In2Pd3GaSi4 (P-4m2)
functional: ML-r²SCAN
predicted E_gap with SO coupling: 0.00 eV

MoZrCa2O6 (C2221)
functional: ML-r2SCANh
predicted E_gap with SO coupling: 1.54 eV

Nb4Al4Sr7BaO24 (P-4)
functional: ML-PBE0
predicted E_gap with SO coupling: 4.91 eV

Al20Ga4Fe7 (Pm-3)
functional: ML-r²SCAN
predicted E_gap with SO coupling: 0.01 eV